Estimated by a model fitted to DFT

We ran ML-predicted r2SCAN+rVV10 on AlB2-type ThNi₂(10-10) deposited on cubic ScAs(100) and found that its interfacial work of separation is 2.75 J m-2.

When rhombohedral RbPrSe₂(10-11) deposited on chalcopyrite MgGeAs₂(110) is calculated with ML-predicted r2SCAN+rVV10, the interfacial work of separation is 0.42 J m-2.